Estimates, from a fitted model

The ML-estimated lattice constant a of MgZr (Pm-3m) is 0.3155 nm (room temperature).